# Properties predicted by machine learning for known or invented materials (not simulated directly)

Pb0.5Ba0.5SnO3/Ca0.5Ba0.5TiO3 interface on KNbO3(001) by an ML model of a dielectric-dependent hybrid + SOC (remark: this method failed a lab check) → VBM of Ba0.5Pb0.5SnO3 relative to Ba0.5Ca0.5TiO3 -0.04 eV
KSbO3/Pb0.5Ba0.5SnO3 interface on SrTiO3(001) by an ML model of a dielectric-dependent hybrid + SOC (remark: this method failed a lab check) → VBM of KSbO3 relative to Ba0.5Pb0.5SnO3 -0.69 eV
β-Al0.5In0.25Ga1.25O3/β-Ga0.5Al1.5O3 interface on β-Al1.25In0.25Ga0.5O3(−201) by an ML model of a dielectric-dependent hybrid + SOC (remark: this method failed a lab check) → VBM of β-Al0.5In0.25Ga1.25O3 relative to β-Al1.5Ga0.5O3 0.58 eV
β-Al1.25In0.25Ga0.5O3/β-Al0.5In0.25Ga1.25O3 on β-Al0.5Ga1.5O3(001) by an ML model of a dielectric-dependent hybrid + SOC (remark: this method failed a lab check) → VBM of β-Al1.25In0.25Ga0.5O3 relative to β-Al0.5In0.25Ga1.25O3 -0.28 eV
β-Ga1.75In0.25O3/β-Al0.75In0.5Ga0.75O3 interface on β-Al0.25Ga1.75O3(010) by an ML model of a dielectric-dependent hybrid + SOC (remark: this method failed a lab check) → VBM of β-In0.25Ga1.75O3 relative to β-Al0.75In0.5Ga0.75O3 -0.09 eV
β-Al1.5In0.5O3/β-Al0.75In0.25GaO3 on β-Al0.5In0.25Ga1.25O3(010) by an ML model of a dielectric-dependent hybrid + SOC (remark: this method failed a lab check) → VBM of β-Al1.5In0.5O3 relative to β-Al0.75In0.25GaO3 -0.26 eV
β-Al1.5In0.25Ga0.25O3/β-Al1.25In0.5Ga0.25O3 interface on β-Al0.75In0.5Ga0.75O3(010) by an ML model of a dielectric-dependent hybrid + SOC (remark: this method failed a lab check) → VBM of β-Al1.5In0.25Ga0.25O3 relative to β-Al1.25In0.5Ga0.25O3 -0.03 eV
β-Al1.5Ga0.5O3/β-In0.25Ga1.75O3 on β-Al1.25In0.25Ga0.5O3(001) by an ML model of a dielectric-dependent hybrid + SOC (remark: this method failed a lab check) → VBM of β-Al1.5Ga0.5O3 relative to β-In0.25Ga1.75O3 -0.33 eV
Pb0.5Sr0.5TiO3/LaAlO3 interface on GdScO3(001) by an ML model of a dielectric-dependent hybrid + SOC (remark: this method failed a lab check) → VBM of Sr0.5Pb0.5TiO3 relative to LaAlO3 0.95 eV
KTaO3/BaSnO3 on BaHf0.25Ti0.75O3(001) by an ML model of a dielectric-dependent hybrid + SOC (remark: this method failed a lab check) → VBM of KTaO3 relative to BaSnO3 0.39 eV
β-Sc2O3/β-Al1.25Ga0.75O3 on β-Al0.5Ga1.5O3(010) by an ML model of a dielectric-dependent hybrid + SOC (remark: this method failed a lab check) → VBM of β-Sc2O3 relative to β-Al1.25Ga0.75O3 0.21 eV
β-AlGaO3/β-AlGa0.75In0.25O3 interface on β-Al0.25Ga1.75O3(010) by an ML model of a dielectric-dependent hybrid + SOC (remark: this method failed a lab check) → VBM of β-AlGaO3 relative to β-AlIn0.25Ga0.75O3 0.08 eV
β-Al1.25In0.5Ga0.25O3/β-Al0.5In0.25Ga1.25O3 interface on β-Al0.75In0.25GaO3(001) by an ML model of a dielectric-dependent hybrid + SOC (remark: this method failed a lab check) → VBM of β-Al1.25In0.5Ga0.25O3 relative to β-Al0.5In0.25Ga1.25O3 -0.18 eV
BiGaO3/KTa0.75Nb0.25O3 on KNbO3(001) by an ML model of a dielectric-dependent hybrid + SOC (remark: this method failed a lab check) → VBM of BiGaO3 relative to KTa0.75Nb0.25O3 0.82 eV
β-Al0.5In0.25Ga1.25O3/β-AlGa0.5In0.5O3 interface on β-Ga2O3(−201) by an ML model of a dielectric-dependent hybrid + SOC (remark: this method failed a lab check) → VBM of β-Al0.5In0.25Ga1.25O3 relative to β-AlIn0.5Ga0.5O3 -0.08 eV
Pb0.5Ba0.5HfO3/Pb0.5Sr0.5SnO3 interface on PbHf0.25Sn0.75O3(001) by an ML model of a dielectric-dependent hybrid + SOC (remark: this method failed a lab check) → VBM of Ba0.5Pb0.5HfO3 relative to Sr0.5Pb0.5SnO3 0.13 eV
SrTi0.25Ge0.75O3/BiAl0.25Sc0.75O3 on SrHf0.5Ge0.5O3(001) by an ML model of a dielectric-dependent hybrid + SOC (remark: this method failed a lab check) → VBM of SrTi0.25Ge0.75O3 relative to BiAl0.25Sc0.75O3 -0.76 eV
K0.5Ag0.5NbO3/Sr0.5Pb0.5SnO3 on NdGaO3(001) by an ML model of a dielectric-dependent hybrid + SOC (remark: this method failed a lab check) → VBM of K0.5Ag0.5NbO3 relative to Sr0.5Pb0.5SnO3 -0.19 eV
AgNbO3/Sr0.5Ca0.5Sn0.25Ti0.75O3 interface on PbSnO3(001) by an ML model of a dielectric-dependent hybrid + SOC (remark: this method failed a lab check) → VBM of AgNbO3 relative to Sr0.5Ca0.5Sn0.25Ti0.75O3 0.80 eV
PbTi0.75Zr0.25O3/CaHfO3 interface on La0.5Y0.5ScO3(001) by an ML model of a dielectric-dependent hybrid + SOC (remark: this method failed a lab check) → VBM of PbZr0.25Ti0.75O3 relative to CaHfO3 1.38 eV
BaTi0.25Hf0.75O3/BaSnO3 interface on KNbO3(001) by an ML model of a dielectric-dependent hybrid + SOC (remark: this method failed a lab check) → VBM of BaHf0.75Ti0.25O3 relative to BaSnO3 0.35 eV
NaNbO3/LaSc0.5Al0.5O3 interface on KTa0.25Sb0.75O3(001) by an ML model of a dielectric-dependent hybrid + SOC (remark: this method failed a lab check) → VBM of NaNbO3 relative to LaAl0.5Sc0.5O3 0.12 eV
β-In0.5Ga1.5O3/β-Ga2O3 on β-Ga2O3(001) by an ML model of a dielectric-dependent hybrid + SOC (remark: this method failed a lab check) → VBM of β-In0.5Ga1.5O3 relative to β-Ga2O3 0.11 eV
Ag0.5K0.5SbO3/KNbO3 interface on PbSnO3(001) by an ML model of a dielectric-dependent hybrid + SOC (remark: this method failed a lab check) → VBM of K0.5Ag0.5SbO3 relative to KNbO3 0.27 eV